Approximate values from a learned model for known or invented materials.

When CrFe2MnPt2Zn2 (P3m1) is calculated with ML-r²SCAN, the plasma frequency is 3.34 eV. When C13H9Cu2FN4 (P21/m) is calculated with ML-r²SCAN+rVV10, the electron effective mass is 3.4 m_e.